# Values estimated by a neural network for known or invented materials

1. ZnSnAs2 in I-42d, Sb-on-Sn substitution: ML-r2SCAN with HSE06 band edges (remark: further charges may be stable) (−1/0) thermodynamic transition level above the valence band edge 1.0 eV
2. Tl2Pd3Se4 in Fddd, antisite Pd on the Tl sublattice: ML-HSE06 (remark: further charges may be stable) (−1/0) thermodynamic transition level above the valence band edge 0.4 eV
3. Sb4(P2Se6)3 in P21/c, N on Se's site: ML-HSE06 (remark: further charges may be stable) (−1/0) thermodynamic transition level above the valence band edge 0.2 eV
4. Ba2GeTe2Se2 in P21/m, Al on Ge's site: ML-r2SCAN+rVV10 with HSE06 band edges (remark: further charges may be stable) (−1/0) thermodynamic transition level above the valence band edge 0.2 eV
5. LaOF in R-3m, Ni-on-La substitution: ML-HSE06 (remark: further charges may be stable) (−1/0) thermodynamic transition level above the valence band edge 1.4 eV
6. TlLuTe2 in R-3m, H interstitial: ML-DD-RSH-CAM (remark: further charges may be stable) (−1/0) thermodynamic transition level above the valence band edge 0.0 eV
7. LiCdP in P4/nmm, antisite Cd on the P sublattice: ML-r2SCAN with HSE06 band edges (remark: further charges may be stable) (−1/0) thermodynamic transition level above the valence band edge 1.0 eV
8. ZnSnP14 in Pnma, O on P's site: ML-r2SCAN with HSE06 band edges (remark: further charges may be stable) (−1/0) thermodynamic transition level above the valence band edge 1.3 eV
9. Zn2AlCr3S8 in R-3m, vacancy on the Zn sublattice: ML-r2SCAN+rVV10 with HSE06 band edges (remark: further charges may be stable) (−1/0) thermodynamic transition level above the valence band edge 0.6 eV
10. Pt8CrO4(SO4)7 in P-4, Nb-on-S substitution: ML-HSE06 (remark: further charges may be stable) (−1/0) thermodynamic transition level above the valence band edge 1.6 eV
11. cubic KY3F10, O-on-F substitution: ML-HSE06 (remark: further charges may be stable) (−1/0) thermodynamic transition level above the valence band edge 3.6 eV
12. NOF3 in Pa-3, vacancy on the O sublattice: ML-HSE06 (remark: further charges may be stable) (−1/0) thermodynamic transition level above the valence band edge 5.8 eV
13. Cu2CdGeTe2S2 in C2, N-on-S substitution: ML-r2SCAN with HSE06 band edges (remark: further charges may be stable) (−1/0) thermodynamic transition level above the valence band edge 0.0 eV
14. Ag2PSe3 in P2_12_12_1, N-on-Se substitution: ML-DD-RSH-CAM (remark: further charges may be stable) (−1/0) thermodynamic transition level above the valence band edge 0.2 eV
15. MgAl2C2 in P-3m1, Li on Mg's site: ML-r2SCAN with HSE06 band edges (remark: further charges may be stable) (−1/0) thermodynamic transition level above the valence band edge 0.0 eV
16. Zr2RhIrSb2 in Pm, Zr vacancy: ML-r2SCAN with HSE06 band edges (remark: further charges may be stable) (−1/0) thermodynamic transition level above the valence band edge 0.4 eV
17. Sn(SeO3)2 in P2_1/c, Al-on-Sn substitution: ML-HSE06 (remark: further charges may be stable) (−1/0) thermodynamic transition level above the valence band edge 0.6 eV
18. Y3AgSiSe7 in P6_3, vacancy on the Si sublattice: ML-DD-RSH-CAM (remark: further charges may be stable) (−1/0) thermodynamic transition level above the valence band edge 1.3 eV
19. LaAl2As3 in Cc, As on Al's site: ML-r2SCAN+rVV10 with HSE06 band edges (remark: further charges may be stable) (−1/0) thermodynamic transition level above the valence band edge 1.1 eV
20. Zn3BeTe4 in P-43m, Mg-on-Zn substitution: ML-HSE06 (remark: further charges may be stable) (−1/0) thermodynamic transition level above the valence band edge 2.6 eV
21. AsSbS4 in I-4, S vacancy: ML-DD-RSH-CAM (remark: further charges may be stable) (−1/0) thermodynamic transition level above the valence band edge 2.1 eV
22. AgIn2PS2 in I-4m2, vacancy on the Ag sublattice: ML-DD-RSH-CAM (remark: further charges may be stable) (−1/0) thermodynamic transition level above the valence band edge 0.1 eV
23. BaMg2Bi2 in P-3m1, Sn on Bi's site: ML-HSE06 (remark: further charges may be stable) (−1/0) thermodynamic transition level above the valence band edge 0.1 eV
24. ZnSnF6 in R-3, S-on-F substitution: ML-HSE06 (remark: further charges may be stable) (−1/0) thermodynamic transition level above the valence band edge 4.9 eV
25. Ba3Sc4O9 in R-3m, Mg-on-Sc substitution: ML-HSE06 (remark: further charges may be stable) (−1/0) thermodynamic transition level above the valence band edge 0.5 eV
26. LiMg4RhF12 in I41md, interstitial Li: ML-r2SCAN with HSE06 band edges (remark: further charges may be stable) (−1/0) thermodynamic transition level above the valence band edge 4.4 eV
27. CaAl4Se7 in Pmn2_1, Cr-on-Al substitution: ML-r2SCAN with HSE06 band edges (remark: further charges may be stable) (−1/0) thermodynamic transition level above the valence band edge 1.9 eV
28. LaAlO3 in R-3c, Fe-on-O substitution: ML-HSE06 (remark: further charges may be stable) (−1/0) thermodynamic transition level above the valence band edge 4.0 eV
29. SbPS4 in P-1, Co on Sb's site: ML-r2SCAN+rVV10 with HSE06 band edges (remark: further charges may be stable) (−1/0) thermodynamic transition level above the valence band edge 1.0 eV
30. Ca2TaN3 in C2/c, interstitial Ta: ML-DD-RSH-CAM (remark: further charges may be stable) (−1/0) thermodynamic transition level above the valence band edge 2.9 eV
31. Ga2GeSe in I-42d, Fe-on-Ga substitution: ML-HSE06 (remark: further charges may be stable) (−1/0) thermodynamic transition level above the valence band edge 0.6 eV
32. InGaO3 in P63/mmc, Mg on Ga's site: ML-r2SCAN with HSE06 band edges (remark: further charges may be stable) (−1/0) thermodynamic transition level above the valence band edge 1.1 eV